According to ML-HSE06 + spin-orbit coupling, the ZnSeTe (68.75% Te)/In₀.₇₅Al₀.₂₅As₀.₉₃₇₅P₀.₀₆₂₅ heterojunction (substrate: InAs₀.₆₈₇₅P₀.₃₁₂₅(110)) (remark: this method failed a lab check) has a ΔE_v (ZnSe₀.₃₁₂₅Te₀.₆₈₇₅ relative to In₀.₇₅Al₀.₂₅As₀.₉₃₇₅P₀.₀₆₂₅) of -0.14 eV.
At the ML-r²SCAN with HSE06 band edges level, a Zr₃Si₂/6H-SiC(000-1) Schottky contact (remark: this method failed a lab check) shows an n-type barrier height of 0.99 eV.
At the ML-r²SCAN level, NaBaH₃ (Pm-3m) shows an electron effective mass m* of 0.45 m0.
According to ML-DD-RSH-CAM, La at the Sr position in double perovskite Sr₂CaTeO₆ (remark: further charges may be stable) has a charge-state transition level (+1/0) referenced to the VBM of 6.16 eV.
According to ML-r²SCAN+U, SnAl₂(As₂O₇)₂ (P2₁) has an electron effective mass m* of 0.88 m0.
At the ML-GGA-PBEsol level, ZnCr₄Ni₃C₂ (Pma2) shows a bulk resistivity at room temperature of 92 μΩ·cm.
According to ML-DD-RSH-CAM, Te at the H position in Ca₂RuH₄ (Cmcm) (remark: further charges may be stable) has a charge-state transition level (+1/0) referenced to the VBM of 1.49 eV.
According to ML-HSE, Li on Zn's site in ZnBeSe2 (I-42d) (remark: further charges may be stable) has a charge-state transition level (0/-1) referenced to the VBM of 0.14 eV.